A machine-learned model estimated all of the following values to approximate the stated functional; they are not calculations or measurements. Some random noise has been added.

If surrogate hybrid DFT (HSE06) is used for a P–Mo defect pair (P$_\text{S}$–Mo$_\text{i}$) in cubic zinc sulfide, the resulting association energy (neutral pair from neutral constituents, energy released on pairing) is 3.61 eV.
Applied to a complex of Si on the Se sublattice and one Li atom adsorbed on the sheet at nearest-neighbour separation in monolayer MoSe2, surrogate hybrid DFT (HSE06) gives the pair stabilization energy (energy saved by combining two neutral defects into a neutral complex) as about 1.6 eV.
For substitutional cobalt on the zinc site neighboring substitutional carbon on the tellurium site (CoZn–CTe) in zinc telluride (ZnTe) (F-43m, No. 216), we find the surrogate hybrid DFT (HSE06) binding energy (positive if they attract) (between neutral defects) to be 2.17 eV.
Surrogate hybrid DFT (HSE06) E_b (positive means attraction) for neutral pair from neutral constituents for an oxygen vacancy paired with a scandium-on-hafnium substitution in zircon-type HfSiO₄: 4.1 eV.
According to surrogate hybrid DFT (HSE06), the binding energy (positive if they attract) (between neutral defects) for a vacancy of W next to interstitial Zn in 2H-WSe2 (P63/mmc) equals 2.9 eV.
The table lists the surrogate hybrid DFT (HSE06) binding energy (positive if they attract) (between neutral defects) for substitutional P on the Be site paired with an O vacancy in wurtzite BeO (P6₃mc) as about 2.4 eV.
Using surrogate hybrid DFT (HSE06), we find that the binding energy (positive if they attract) (between neutral defects) for the Co–Zn complex (Co_i–Zn_W) in 2H-tungsten(IV) selenide is about 2.42 eV.
With the surrogate hybrid DFT (HSE06) functional, the binding energy of the complex (energy released on pairing) for neutral defects for the S_Se–Ag_W pair in 2H-Se2W (No. 194) works out to about 0.08 eV.
Going by surrogate hybrid DFT (HSE06), the binding energy (neutral pair relative to its separate neutral parts, positive if bound) for a complex of an added Zn atom on top of the layer and O on the S sublattice at nearest-neighbour separation in monolayer MoS2 should be about 1.20 eV.
System: Ni on La's site next to interstitial Au in hexagonal La2O3 (P-3m1); functional: surrogate hybrid DFT (HSE06); pairing energy (isolated defects minus complex) for neutral defects: 2.3 eV.
Here the binding energy Eb for neutral pair from neutral constituents (positive means attraction) for the nickel–bismuth complex (Ni_Zn–Bi_Zn) in zinc-blende ZnSe (F-43m, No. 216) is given by surrogate hybrid DFT (HSE06) as 1.72 eV.
